These calculated values have been blurred a little, so none is exact

quartz-type GeO2, fluorine at an oxygen site paired with a germanium vacancy; approximate HSE06 (remark: F_O–v_Ge(+1) can rearrange into a lower defect; F_O–v_Ge can rearrange into a lower defect); transition level above valence band (+1/0) 2.55 eV
monoclinic HfO2, C on the O sublattice paired with Sn occupying one Hf site at nearest-neighbour distance; approximate HSE06; ε(+2/-2) above the valence band maximum 3.04 eV